Estimates, from a fitted model

# ML-estimated volume per atom [Å³ per atom]; ML-estimated melting point T_m [kelvin]
YbRhPb = 21.0, 1400
RuB0.5Si1.5 (#59) = 12.31, 1700
ScAsSe3 = 24.2, 1100
Rb2Mn2Si4Te15Zn4 = 32.2, 980
MnSbTe2Br = 29.7, 890
Li6Zn3Bi4O12 = 12.95, 1200
BiS0.9Se0.1I = 30.2, 810
HoSi2Ni3 (#191) = 13.88, 1800
Tb2Mg2O5 = 12.04, 2200
Cs2IrS3O12 = 15.95, 850
Y2S2Pt2O5 = 14.58, 1700
Sr2BiNbO6 = 14.75, 1900
Ba4Ga5AgSe12 = 28.0, 1300
Li3W2 (#62) = 16.78, 1200
CoInHg (#129) = 18.10, 890
Nd2Hf2Cr2O13 = 13.92, 1800
K2Gd2P2S9 = 24.9, 1200
Eu2C3 = 16.93, 1600
RbCuNaCl5 = 26.4, 570
Ce3FeBr3 = 29.7, 1200
Pt0.2Cu4.8Si2Pd5 = 13.23, 1300
ZrLi2Se3 = 20.6, 1300
SnRu = 18.12, 1800
LaCuS0.7Se0.3O (P4mm) = 17.31, 1700
BaNi2Si4S6 = 19.46, 1300
CoH4C5Br2NO = 14.28, 580
Si4Pd4W3 = 14.00, 1800
DyFe3Bi4O12 = 13.25, 1300
KDy1.98Ga0.02Cl7 = 27.2, 930
NaNdAg2Se3 = 24.3, 1200
KSr2LaTi4O12 = 12.23, 1900
Li2H6PdO6 = 7.94, 750